Surrogate-model predictions for materials that may not exist (not calculations):

compound	symmetry	method	bulk modulus [GPa]
InLa3Se4	Pm-3m	ML-PBEsol	61